Estimated by a model fitted to DFT

Task: estimate the ML-estimated HSE result for the (Cl_i–N_O) defect complex in c-indium(III) oxide (remark: shallow levels aren't counted).
Answer: (3+/2+) thermodynamic transition level above the valence band edge 1.01 eV

Q: What does ML-estimated HSE give for the (C_i–Zn_W) defect complex in 2H-tungsten disulfide (remark: shallow levels aren't counted)?
A: The (0/-) thermodynamic transition level above the valence band edge is 0.45 eV.